Every entry in this file is a machine-learned estimate of what the listed functional would return, not a calculated or measured result. Some random noise has been added.

Next is the In-on-Si substitution at the plane of contact between Cr (bcc) and Si(001) (remark: an idealized interface), where estimated DFT (r2SCAN) puts the segregation energy (final minus initial energy as the dopant leaves the semiconductor interior for the best interface site) at -1.6 eV.
The dopant segregation energy that estimated DFT (r2SCAN) assigns to one Te atom in place of a host Si atom located at the Si(110)/Cu3Se2 boundary (remark: an idealized interface) is -1.9 eV.
For the CaAl2/Si(111) interface with interstitial F (remark: an idealized interface), estimated DFT (r2SCAN) gives the interfacial segregation energy (energy at the preferred interface site, taking the semiconductor interior as zero) as -3.4 eV.
We report the estimated DFT (r2SCAN) dopant segregation energy for Be at a site normally held by Ge at the a-La0.6Al0.4O1.5/Ge(001) interface (remark: an idealized interface; a learned potential made the glass) as about -1.5 eV.
For Be on the Si sublattice at the boundary between Si(110) and a film of TiN (remark: an idealized interface), the segregation energy (negative when the best interface site is more stable than a site inside the semiconductor) at the estimated DFT (r2SCAN) level of theory is -2.21 eV.
Checked the estimated DFT (r2SCAN) interfacial segregation energy (energy at the preferred interface site, taking the semiconductor interior as zero) for the Zn interstitial at the interface of NbCrN on Si(001) (remark: an idealized interface) and got -2.4 eV.
Note that the estimated DFT (r2SCAN) segregation energy (negative when the best interface site is more stable than a site inside the semiconductor) for Cu at an interstitial site in the interfacial region of a-Al0.6Ti0.4O1.7/Si(001) (remark: an idealized interface; a learned potential made the glass) is 0.05 eV.
The short answer is that the estimated DFT (r2SCAN) interface segregation energy for Rh on SiGe(001) with an extra B atom between lattice sites at the interface (remark: an idealized interface) is -3.74 eV.
We consider the Hf_i defect at the interface of Si(111) with an overlayer of V3Ge (remark: an idealized interface), for which the estimated DFT (r2SCAN) segregation energy is -3.68 eV.
For reference, the estimated DFT (r2SCAN) segregation energy for an interface between Tl (hcp) and Si(001) containing substitutional N on the Si site (remark: an idealized interface) is -1.80 eV.
The segregation energy (negative when the best interface site is more stable than a site inside the semiconductor) that estimated DFT (r2SCAN) assigns to N substituting for Si placed at the Pd-on-SiGe(110) interface (remark: an idealized interface) is -2.2 eV.
We report the estimated DFT (r2SCAN) interfacial segregation energy (energy at the preferred interface site, taking the semiconductor interior as zero) for Sn occupying one Si site at the interface that Si(001) forms with a-Zr0.7La0.3O1.85 (remark: an idealized interface; a learned potential made the glass) as about -0.2 eV.
Evaluating the segregation energy (negative when the best interface site is more stable than a site inside the semiconductor) for a substitutional Sn atom placed at the BaGe-on-Si(111) interface (remark: an idealized interface) with estimated DFT (r2SCAN) gives about -0.82 eV.
For the C interstitial at an interface site in the TiGe2/Si(111) stack (remark: an idealized interface), estimated DFT (r2SCAN) gives the segregation energy (negative when the best interface site is more stable than a site inside the semiconductor) as -2.21 eV.
Based on estimated DFT (r2SCAN), the interfacial dopant segregation energy for an interstitial vanadium atom at the interface of Ge(111) with an overlayer of Yb (remark: an idealized interface) is estimated at about -2.7 eV.
